# Approximate values from a learned model for possibly hypothetical materials

According to ML-r²SCAN+rVV10 with HSE06 band edges, Te-site Bi in Cu₃NbTe₄ (P4̄3m, no. 215) (remark: further charges may be stable) has a charge-state transition level (0/−1) referenced to the VBM of 0.36 eV.
At the ML-r²SCAN with HSE06 band edges level, a native F interstitial in Ca₂NF (I4₁/amd, no. 141) (remark: further charges may be stable) shows a charge-state transition level (0/−1) referenced to the VBM of 0.66 eV.
At the ML-r²SCAN with HSE06 band edges level, antisite Mo on the Al sublattice in orthorhombic Al₂Mo₃O₁₂ (remark: further charges may be stable) shows a charge-state transition level (0/−1) referenced to the VBM of 4.91 eV.
At the ML-r²SCAN+rVV10 with HSE06 band edges level, F on O's site in Zn3CrO6 (P-1) (remark: further charges may be stable) shows a charge-state transition level (0/−1) referenced to the VBM of 2.91 eV.